Surrogate-model predictions for materials that may not exist (not calculations):

Within ML-r²SCAN+rVV10 with HSE06 band edges, AgGaS<sub>2</sub> (101)/ZnGeAs<sub>2</sub> (110) is found to have a hole barrier from the film into the substrate of -1.04 eV. C2/m Ga4GeO8(001) on C2221 Y3TaO7(110) was studied in ML-r²SCAN+rVV10 with HSE06 band edges, where its hole barrier from the film into the substrate equals -0.64 eV. Within ML-r²SCAN+rVV10 with HSE06 band edges, Bi<sub>2</sub>GeTe<sub>4</sub> (0001)/PbCl<sub>2</sub> (001) is found to have a hole barrier from the film into the substrate of 2.10 eV. Within ML-r²SCAN+rVV10 with HSE06 band edges, InGaN<sub>2</sub> (100) [wurtzite (11-20)]/KTbS<sub>2</sub> (10-14) (remark: 4f levels left out) is found to have a hole barrier from the film into the substrate of 0.54 eV. RbBr (110)/orthorhombic perovskite BaTiO<sub>3</sub> (010) was studied in ML-r²SCAN+rVV10 with HSE06 band edges, where its hole barrier from the film into the substrate equals -0.38 eV. Within ML-r²SCAN+rVV10 with HSE06 band edges, BAs (110)/CaO<sub>2</sub>H<sub>2</sub> (0001) is found to have a hole barrier from the film into the substrate of 0.60 eV. Within ML-r²SCAN+rVV10 with HSE06 band edges, Pnma Sb2Se3(100) on I-42d CdSnP2(100) is found to have a hole barrier from the film into the substrate of -0.30 eV. Ba<sub>4</sub>Ta<sub>2</sub>O<sub>9</sub> (0001)/RbAgO (100) was studied in ML-r²SCAN+rVV10 with HSE06 band edges, where its hole barrier from the film into the substrate equals -0.73 eV.